Formula; Space group; System; Theory; Remark; VBM depth below vacuum [eV]
SrZrSeS2; Pnma, no. 62; (112) surface plane, from the bulk band edges; ML-r2SCAN; -; 5.8
CsTiP2S8; Cc, no. 9; (010) surface plane, from the bulk band edges; ML-HSE06; -; 6.3
MgMnAu2O6; C2/c, no. 15; (10-1) surface plane, from the bulk band edges; ML-HSE06; -; 7.6
Ba7Ta(BO3)6; R-3, no. 148; (10-11) surface plane, from the bulk band edges; ML-HSE06; -; 2.7
MgNb2O6; P42/mnm; (001) surface, from the bulk band edges; ML-HSE06; -; 6.6
Zr3MoN6; Cmc21, no. 36; (110) surface plane, from the bulk band edges; ML-r2SCAN; -; 5.5
CuNb3O8; P21/c; (10-2) surface, from the bulk band edges; ML-r2SCAN; -; 6.1
Rb3Tl2Cl9; R-3c; (01-12) surface, from the bulk band edges; ML-r2SCAN+rVV10; -; 7.7
PtSnTe; P213; (100) surface, from the bulk band edges; ML-HSE06; -; 5.0
CuBr2; P21/c, no. 14; (20-1) surface plane, from the bulk band edges; ML-r2SCAN; -; 6.4
ZnZrF5; C2/c, no. 15; (11-2) surface plane, from the bulk band edges; ML-HSE06; -; 6.1
Sc2V4O9; P2/c; (100) surface, from the bulk band edges; ML-HSE06; -; 4.7
HgBaO2; C2/m, no. 12; (100) surface plane, from the bulk band edges; ML-HSE06; -; 5.5
K2PdO2; Immm, no. 71; (010) surface plane, from the bulk band edges; ML-HSE06; -; 4.8
Cu3(SeO3)2I2; C2/m; (11-1) surface, from the bulk band edges; ML-r2SCAN+rVV10; -; 5.9
CaMnO2; Ibam, no. 72; (010) surface plane, from the bulk band edges; ML-HSE06; -; 4.1
Ba3Sr4Ca3O10; R3m, no. 160; (11-20) surface plane, from the bulk band edges; ML-HSE06; -; 4.0
BaSrGa4O8; Imm2; (110) surface, from the bulk band edges; ML-HSE06; -; 7.5
Ca(N3)2; Fddd; (100) surface, from the bulk band edges; ML-r2SCAN; -; 6.8
SrAs2O4; C2, no. 5; (100) surface plane, from the bulk band edges; ML-HSE06; -; 6.7
Ruddlesden–Popper NaPrTiO4; -; (100) surface plane, from the bulk band edges; ML-HSE06; 4f levels left out; 5.8
BaSrCoF6; P-1, no. 2; (2-10) surface plane, from the bulk band edges; ML-r2SCAN+U; -; 6.2
Ca2HgO3; Fddd, no. 70; (103) surface plane, from the bulk band edges; ML-HSE06; -; 5.1
Cs2KAl3F12; R-3m, no. 166; (0001) surface plane, from the bulk band edges; ML-r2SCAN; -; 7.1